According to ML-r²SCAN, Mg2Cu5Pt8 (space group P4/mmm) has a bulk modulus K of 194 GPa.

According to ML-r²SCAN, MgSr₂As₂ (space group Ibam, orthorhombic) has an E_form of -1.24 eV atom⁻¹.

At the ML-r²SCAN+rVV10 level, the (001) surface of Ca2BZn (space group Cmcm) shows a work function of 3.03 eV.

According to an ML model of the study of a defect (r²SCAN, against HSE06's band edges), interstitial H in La15Y5Mo6O48 (space group C2) (remark: further charges may be stable) has an E_f(defect) at EF = (EV + EC)/2 for the most favorable chemical potentials of -0.24 eV.

According to ML-HSE, the La_Ca defect in burnt lime (space group Fm3̄m, cubic) (remark: further charges may be stable) has a trap level Et − Ev (0/-) of 5.51 eV.

At the ML-r²SCAN level, ZrRu on AlGaN2(0001) shows an interface energy E_int of 1.54 J m⁻².

At the ML-r²SCAN+U level, the GaFe₃O₆(010) surface (space group Pna2₁, orthorhombic) shows a surface energy γ of 1.33 J m⁻².

According to ML-r²SCAN, GeSb₈Pb₇F₅₆ (space group Fddd, orthorhombic) has a shear elastic modulus of 14.5 GPa.

At the ML-r²SCAN and r²SCAN+rVV10 level, Hg2SnSe4 (space group I-42m) shows an ε(0) of 16.2.

According to ML-r²SCAN+U, ordered In₁.₅Ga₀.₅O₃ (space group Cmc2₁, orthorhombic) (remark: without LO-TO splitting) has a top zone-centre optical mode of 700 cm^-1.

At the ML-r²SCAN level, GaSc₃C₄ (space group C2/m, monoclinic) shows a bulk modulus K of 154 GPa.

At the ML-r²SCAN+rVV10 with HSE06 band edges level, P-3m1 BaMg2P2(0001) on P41212 SO2(101) shows a ΔEv (film relative to the substrate) of 2.58 eV.

According to ML-r²SCAN+rVV10, a-Te₀.₈₉S₀.₀₈Ga₀.₀₃ (remark: a learned potential made the glass) has a Young's modulus of 19.3 GPa.

According to ML-r²SCAN+rVV10 with HSE06 band edges, trigonal La₂O₂S (0001) on a cubic GaN (110) substrate, lattice match 3 has a ΔEv (film relative to the substrate) of -0.45 eV.

According to ML-r²SCAN, amorphous Ga62Zr38 oxide (remark: a learned potential made the glass) has a low-frequency dielectric constant of 15.6.

According to ML-r²SCAN, a-Sn₀.₇₆Ga₀.₁In₀.₁Pb₀.₀₄O₁.₈₆ (remark: a learned potential made the glass) has a low-frequency dielectric constant of 14.9.

According to ML-r²SCAN, a crystalline Ni₃W/amorphous HfSiO₄ stack (remark: a learned potential made the glass) has a W_sep (unrelaxed) of 1.47 J m⁻².

At the ML-r²SCAN+U level, the FeZnF₄(151) surface (space group Cmmm, orthorhombic) shows a surface energy γ of 0.62 J m⁻².

At the ML-r²SCAN+rVV10 level, the Ga₂ZnSeS₃(110) surface (space group P1, triclinic) shows an ionization potential of 6.33 eV.

At the ML-r²SCAN level, Y₀.₆W₀.₂₆Zr₀.₁₄ metallic glass (remark: a learned potential made the glass; the modulus is about 15% above a fully relaxed glass's) shows a Young's modulus of 51.0 GPa.

According to ML-r²SCAN+rVV10, tetragonal BaNb₄O₆ (001)/hexagonal La (0001) (remark: this method failed a lab check) has a separation work of 2.01 J m⁻².

According to ML-r²SCAN, Zr4Cu3P8 (space group P-4m2) has a shear elastic modulus of 73 GPa.

At the ML-r²SCAN+rVV10 level, SbNiSe (space group P3m1) shows an ωp of 4.90 eV.

At the ML-HSE level, the Beᵢ defect in CdBe₃S₄ (space group Pmn2₁, orthorhombic) (remark: further charges may be stable) shows a trap level Et − Ev (+/0) of 3.03 eV.

At the ML-RPBE level, the RhZrP(010) surface (space group Pnma, orthorhombic) shows a RPBE-calculated adsorption energy E_ads for CO of -1.75 eV.

At the ML-r²SCAN level, a crystalline NbTaC₂/amorphous HfO₂ stack (remark: a learned potential made the glass) shows a W_sep (unrelaxed) of 1.80 J m⁻².

At the ML-r²SCAN+rVV10 level, Mg₂La₃K₁₀Br₈Cl₁₅ (space group P1̄, triclinic) shows a hole effective mass mh* of 12.8 m₀.

According to ML-r²SCAN, a-Si₀.₄₇Ta₀.₄₁Al₀.₁₂O₂.₁₅ (remark: a learned potential made the glass) has a predicted Eg including tail states of 3.83 eV.

According to ML-r²SCAN+U, MoLaBa₂O₆ (space group Pm, monoclinic) has a hole effective mass mh* of 5.6 m₀.

According to ML-r²SCAN+rVV10, a-Ge₀.₅Te₀.₃₄S₀.₁₆ (remark: a learned potential made the glass) has an E_form of 0.00 eV atom⁻¹.

At the ML model of a dielectric-dependent hybrid+SOC level, K0.5Ag0.5TaO3/K0.5Ag0.5SbO3 on SrTiO3(001) (remark: this method failed a lab check) shows a ΔEv (first layer relative to the second layer) of -0.24 eV.

At the ML-HSE06+SOC level, the In₀.₁₈₇₅Al₀.₁₈₇₅Ga₀.₆₂₅As₀.₅Sb₀.₅/Al₀.₇₅Ga₀.₂₅As₀.₃₁₂₅Sb₀.₆₈₇₅ heterojunction (substrate: Al₀.₁₂₅Ga₀.₈₇₅Sb(001)) (remark: this method failed a lab check) shows a ΔEc (second layer relative to the first layer) of 0.61 eV.